Output of a DFT surrogate for real and hypothetical materials (not simulated directly):

Au(111) in contact with X2 oxyorthosilicate-structured Y2SiO5(001) | ML-r2SCAN+rVV10 with HSE06 band edges | φ_Bn: 4.2 eV
RuAl(110) in contact with orthorhombic perovskite-structured NaTaO3(120) | ML-r2SCAN+rVV10 with HSE06 band edges | φ_Bn: 0.3 eV
Ga(010) in contact with BN(0001) (layered boron nitride type) | ML-r2SCAN+rVV10 with HSE06 band edges | φ_Bn: 3.5 eV
In(101) in contact with cubic perovskite-structured KMgF3(110) | ML-r2SCAN+rVV10 with HSE06 band edges | φ_Bn: 3.0 eV
Be(0001) on C(111) (diamond structure) | ML-r2SCAN+rVV10 with HSE06 band edges | φ_Bn: 4.3 eV
Sn(100) in contact with rock salt-structured CaO(001) | ML-r2SCAN+rVV10 with HSE06 band edges | φ_Bn: 2.6 eV
Ba(110) in contact with rock salt-structured ScN(001) | ML-r2SCAN+rVV10 with HSE06 band edges | φ_Bn: -0.5 eV
TiAl(101) in contact with bismite-structured Bi2O3(010) | ML-r2SCAN+rVV10 with HSE06 band edges | φ_Bn: 0.9 eV
Pb(111) in contact with Sr-terminated orthorhombic perovskite-structured SrZrO3(010) | ML-r2SCAN+rVV10 with HSE06 band edges | φ_Bn: 2.2 eV
AgMg(110) in contact with rock salt-structured MgO(110) | ML-r2SCAN+rVV10 with HSE06 band edges | φ_Bn: 2.7 eV
Ga(010) in contact with sinoite-structured Si2N2O(010) | ML-r2SCAN+rVV10 with HSE06 band edges | φ_Bn: 4.0 eV
CuAu(101) in contact with rutile-structured ZnF2(110) | ML-r2SCAN+rVV10 with HSE06 band edges | φ_Bn: 1.5 eV
Ru(0001) in contact with antifluorite-structured Li2O(111) | ML-r2SCAN+rVV10 with HSE06 band edges | φ_Bn: 5.2 eV
Bi(0001) in contact with γ-LiAlO2-structured LiAlO2(100) | ML-r2SCAN+rVV10 with HSE06 band edges | φ_Bn: 2.8 eV
Pt3Sn(111) in contact with ZrO2(100) (polar orthorhombic hafnia type) | ML-r2SCAN+rVV10 with HSE06 band edges | φ_Bn: 1.8 eV
Cu(111) in contact with SiO2(101) (α-cristobalite type) | ML-r2SCAN+rVV10 with HSE06 band edges | φ_Bn: 3.9 eV
In(101) in contact with rutile-structured SnO2(101) | ML-r2SCAN+rVV10 with HSE06 band edges | φ_Bn: -0.3 eV
Cr(110) in contact with wurtzite-structured BeO(11−20) | ML-r2SCAN+rVV10 with HSE06 band edges | φ_Bn: 4.8 eV
Cu3Au(111) in contact with Ga2O3(0001) (corundum type) | ML-r2SCAN+rVV10 with HSE06 band edges | φ_Bn: 2.0 eV
Na(110) in contact with BN(0001) (layered boron nitride type) | ML-r2SCAN+rVV10 with HSE06 band edges | φ_Bn: 1.5 eV
Co(0001) in contact with SiO2(0001) (quartz type) | ML-r2SCAN+rVV10 with HSE06 band edges | φ_Bn: 2.9 eV
Co(0001) in contact with fluorite-structured CdF2(111) | ML-r2SCAN+rVV10 with HSE06 band edges | φ_Bn: 0.5 eV
TiAl(101) in contact with fluorite-structured CdF2(110) | ML-r2SCAN+rVV10 with HSE06 band edges | φ_Bn: -0.1 eV
Sn(100) on HfGeO4(112) (scheelite structure) | ML-r2SCAN+rVV10 with HSE06 band edges | φ_Bn: 2.9 eV
Pt3Sn(111) in contact with scheelite-structured PbWO4(001) | ML-r2SCAN+rVV10 with HSE06 band edges | φ_Bn: 1.8 eV
CuAu(101) in contact with lithiophosphate-structured Li3PO4(110) | ML-r2SCAN+rVV10 with HSE06 band edges | φ_Bn: 5.0 eV
AgMg(110) in contact with orthorhombic perovskite-structured NaTaO3(001) | ML-r2SCAN+rVV10 with HSE06 band edges | φ_Bn: 0.0 eV
Re(0001) in contact with HfO2(210) (polar orthorhombic hafnia type) | ML-r2SCAN+rVV10 with HSE06 band edges | φ_Bn: 2.5 eV
Pb(001) on NaCl(110) (rock salt structure) | ML-r2SCAN+rVV10 with HSE06 band edges | φ_Bn: 2.8 eV
Ca(111) in contact with scheelite-structured CaWO4(001) | ML-r2SCAN+rVV10 with HSE06 band edges | φ_Bn: 0.7 eV
Pt(111) in contact with fluorite-structured SrF2(110) | ML-r2SCAN+rVV10 with HSE06 band edges | φ_Bn: 5.3 eV
Cr(110) on BaF2(110) (fluorite structure) | ML-r2SCAN+rVV10 with HSE06 band edges | φ_Bn: 2.6 eV